{"compound": "LuNi2O4", "space_group": "Fd-3m", "method": "ML-r2SCAN+U", "ε_2 at 1.25 eV excluding the intraband (Drude) term": 2.44}
{"compound": "La5AlS5", "space_group": "C2/m", "method": "ML-r2SCAN+rVV10", "ε_2 at 1.25 eV excluding the intraband (Drude) term": 10.3}
{"compound": "Ca3LaSiRu", "space_group": "C2/c", "method": "ML-r²SCAN", "ε_2 at 1.25 eV excluding the intraband (Drude) term": 19.8}
{"compound": "Sb2Te2Pd3Rh3", "space_group": "Cmcm", "method": "ML-r2SCAN+rVV10", "ε_2 at 1.25 eV excluding the intraband (Drude) term": 27.8}
{"compound": "La4FeIr", "space_group": "R-3m", "method": "ML-r²SCAN", "ε_2 at 1.25 eV excluding the intraband (Drude) term": 29.2}
{"compound": "Hf2S9Al", "space_group": "P4/mmm", "method": "ML-r²SCAN", "ε_2 at 1.25 eV excluding the intraband (Drude) term": 1.07}
{"compound": "Y2Zr4Cu3Ge12N9", "space_group": "I4/mmm", "method": "ML-r²SCAN", "ε_2 at 1.25 eV excluding the intraband (Drude) term": 11.9}
{"compound": "Rh3SnAl2", "space_group": "C2/m", "method": "ML-r²SCAN", "ε_2 at 1.25 eV excluding the intraband (Drude) term": 22.0}